Within ML-DFT-r2SCAN, Ca4Ti3O10 in I4/mmm is found to have an elastic constant (C44) of 89.7 GPa.
Within ML-r2SCAN with HSE06 band edges, interstitial O in BiSnO2Br in I4mm (remark: further charges may be stable) is found to have a transition level below conduction band (+1/0) of 1.65 eV.
samarium iridium silicide (Sm₅Ir₄Si₁₀) in P4/mbm was studied in ML-DFT-r2SCAN, where its resistivity times mean free path equals 26.8 ×10⁻¹⁶ Ω m².
SrZn₂Si₂O₇ in P3m1 was studied in ML-DFT-HSE06, where its birefringence equals 0.020.